Machine-learning estimates for real and hypothetical materials

When the (102) facet of orthorhombic NiPt4Zr2 [Amm2] is calculated with ML-r2SCAN, the surface energy σ is 2.04 J/m2.